Surrogate-model predictions for real and hypothetical materials (not simulated directly).

When CuHf₂Nb₃Ta₂ in Immm is calculated with ML-r²SCAN, the ΔEf is 0.03 eV/atom.